Machine-learning estimates, not calculations

[surrogate r²SCAN+rVV10] YB2(11-20)/Zn(10-10) junction: interface separation energy = 2.34 J/m2
[surrogate r²SCAN+rVV10] TiTc(100)/hexagonal MoTe2(0001) junction (remark: this method failed a lab check: work of separation): interface separation energy = 1.63 J/m2
[surrogate r²SCAN+rVV10] Bi(0001) on TeO2(101) (paratellurite structure) (remark: this method failed a lab check: a work of adhesion's change between two substrates): work of interfacial separation per unit area = 0.27 J/m2
[surrogate r²SCAN+rVV10] TaAs2(20-1)/Co2FeAl(110) junction: interface separation energy = 2.77 J/m2